Estimates, from a fitted model

For each compound: ML-estimated atomic volume Ω [Å³]; ML-estimated linear expansion coefficient [ppm/K]; ML-estimated enthalpy of formation [eV per atom]; ML-estimated Debye temperature θ_D [K]; ML-estimated thermal conductivity [W/m·K]
KAs$_{2}$O$_{6}$ | 13.7 13.9 -1.62 400 4.7
Hf$_{1.4}$Ti$_{0.6}$O$_{4}$ (hafnium titanium oxide) | 11.4 6.6 -3.63 490 3.6
Cl$_{12}$H$_{8}$Hg$_{2}$N$_{20}$Nb | 16.4 31.5 -0.06 180 1.2
Ba$_{2}$SnLi$_{8}$O$_{8}$ (barium tin lithium oxide) | 11.5 18.2 -2.31 490 2.1
Hg$_{3}$Te$_{2}$BrCl | 30 31.8 -0.46 110 0.28
LaYMn2As2O2 | 18.2 12.9 -2.08 300 3.9
K9Mg2Tl6Cl31 | 29 33.0 -1.56 150 0.73
NaTbO$_{2}$ (sodium terbium oxide) | 14.0 14.4 -3.08 430 4.6
KSb$_{0.99}$Ga$_{0.01}$Te$_{2}$ | 35 27.7 -0.56 160 0.62
Rb12CuP2N2O8F2 (space group C2/m) | 22 26.9 -1.87 210 0.61
Cu10Br3O4 | 16.2 10.4 -0.53 200 1.4
PH$_{6}$SeN$_{3}$ | 11.2 23.5 -0.29 280 2.4
Cd$_{12}$Si$_{17}$B$_{8}$O$_{58}$ | 10.9 7.3 -2.62 530 3.0
Dy2K3Ag9P7 | 21 19.9 -0.46 220 2.3
Ba$_{2}$AlV$_{4}$HO$_{14}$ | 13.6 9.7 -2.68 370 1.6
GeIn$_{2}$H$_{7}$I$_{3}$N$_{2}$ | 20 24.5 -0.37 160 0.9
Zn$_{4}$Te$_{6}$Br$_{6}$O$_{13}$ | 19.4 20.0 -1.20 190 1.0
RbH5Mn3SN2O4 | 12.5 16.1 -1.14 320 1.8
C$_{15}$H$_{6}$F$_{3}$NOSe$_{2}$ (space group No. 2) | 12.0 28.2 -0.16 230 2.5
Cs$_{0.16}$K$_{1.84}$TeCl$_{6}$ | 29 38.1 -1.40 170 0.62
Cu$_{3}$Bi$_{2}$S$_{2}$Cl$_{8}$ | 23 17.9 -0.76 190 0.62
Rb$_{3}$Tl$_{5}$PdCl$_{16}$ (rubidium thallium palladium chloride) | 30 33.2 -1.22 130 0.49
CaPH$_{4}$ClO$_{3}$ | 12.2 22.6 -1.66 350 1.4
GeS$_{0.74}$Se$_{0.26}$ | 21 13.8 -0.34 250 1.5